## SrGa2Si2O8 (C2/c), P on Si's site, in the growth that favours it most
ML-r²SCAN with HSE06 band edges results
remark: further charges may be stable
defect formation energy at mid-gap: -0.45 eV

## rhombohedral elemental antimony (R-3m), dilute In solute
ML-r²SCAN+rVV10 results
solution enthalpy referenced to the pure solute element: 0.12 eV